Rough figures, taken from calculations and perturbed at random

formula, symmetry, case, method, remark, result
diamond cubic Si, Fd-3m, Au_Si-Na_i complex, approximate HSE06, -, transition level above valence band (+1/0) -0.02 eV
zinc-blende AlAs, F-43m, C substituting for As and C substituting for As side by side, approximate HSE06, at or just beyond a band edge in HSE06, transition level above valence band (-1/-2) 0.48 eV
bixbyite Sc2O3, -, interstitial H atom immediately neighbouring the O vacancy, approximate HSE06, the atom fills the vacancy, transition level for +1/0 relative to the VBM 5.3 eV
polar orthorhombic HfO2, -, Sc substituting for Hf immediately neighbouring substitutional N on the O site, approximate HSE06, -, ε(+2/+1) − E_V 2.54 eV
anatase TiO2, -, Y on the Ti sublattice next to the N_O substitutional defect, approximate HSE06, -, transition level for +1/-2 relative to the VBM 2.25 eV
baddeleyite (ZrO2), -, first-neighbour pair formed by the F interstitial and a single La atom replacing Zr, approximate HSE06, the host may rearrange around La_Zr–F_i(0), (0/-2) level measured from the valence band maximum 1.77 eV
ZrSiO4, I41/amd, nearest-neighbour configuration of the F_O substitutional defect and the F-on-O substitution, approximate HSE06, F_O–F_O(0) has rearranged away from the named sites; the host may rearrange around F_O–F_O(0); the host may rearrange around F_O–F_O(-1), "0/-1 level, VBM-referenced 6.12 eV"
β-Ga2O3, -, sulfur on the oxygen site paired with a missing oxygen atom, approximate HSE06, S_O–v_O(+6) may not be converged; the host may rearrange around S_O–v_O(+6), position of the +6/+4 level above the VBM 0.5 eV
Si2N2O, Cmc21, one C atom in place of a host N atom adjacent to one C atom in place of a host N atom, approximate HSE06, -, transition level above valence band (+2/0) 0.49 eV
cubic Y2O3, Ia-3, Hf_Y-Zr_Y complex, approximate HSE06, -, transition level above valence band (+1/0) 4.7 eV
α-Al2O3, R-3c, nitrogen on the oxygen site next to a hydrogen atom at an interstitial site, approximate HSE06, -, 0/-2 thermodynamic level (from VBM) 6.54 eV
BN, F-43m, H atom at an interstitial site beside substitutional O on the N sublattice, approximate HSE06, -, location of ε(+2/0) above the valence band edge 2.54 eV
zinc-blende InP, F-43m, Se_P substitution paired with a vacancy on the In site, approximate HSE06, Se_P–v_In can rearrange into a lower defect, position of the -1/-2 level above the VBM 1.01 eV
HfSiO4, I41/amd, Si on Hf's site next to Si on Hf's site, approximate HSE06, some electrons of Si_Hf–Si_Hf(-4) may be the host's own; Si_Hf–Si_Hf(-4) may not be converged, transition level above valence band (-2/-4) 6.85 eV
wurtzite AlN, -, nearest-neighbour pair of S on the N sublattice and S substituting for N, approximate HSE06, at or just beyond a band edge in HSE06, "-1/-2 level, VBM-referenced 6.06 eV"
HfZrO4, Pc, "empty O lattice site next to La at a site normally held by Hf, an ordered alloy", approximate HSE06, -, ε(+2/+1) above the valence band maximum 0.52 eV
wurtzite ZnO, -, complex of a N_O substitution and substitutional nitrogen on the oxygen sublattice, approximate HSE06, -, -1/-2 level relative to the VBM 2.02 eV
β-Si3N4, -, nearest-neighbor pair of substitutional C on the N sublattice and Al in place of one Si atom, approximate HSE06, -, energy of the -1/-2 transition above the valence band top 2.93 eV
α-quartz SiO2, P3221, nearest-neighbor pair of a sodium atom at an interstitial site and substitutional sulfur on the oxygen sublattice, approximate HSE06, S_O–Na_i(+3) may not be converged; the host may rearrange around S_O–Na_i(+3), ε(+3/0) referenced to the valence band edge 2.18 eV
α-SnO, -, vacant O site immediately neighbouring substitutional N on the O site, approximate HSE06, -, ε(+1/-1) − E_V 0.94 eV
cubic ZnSe, -, Zn vacancy, approximate HSE06, -, location of ε(0/-1) above the valence band edge 0.5 eV
2H-WS2, P63/mmc, C in place of one S atom paired with a vacancy on the W site, approximate HSE06, -, ε(0/-1) referenced to the valence band edge 1.04 eV
zinc-blende GaP, F-43m, N replacing a P atom next to O substituting for P, approximate HSE06, -, "+1/0 level, VBM-referenced 0.67 eV"
bixbyite In2O3, -, O_i interstitial, approximate HSE06, -, energy of the +2/+1 transition above the valence band top 0.71 eV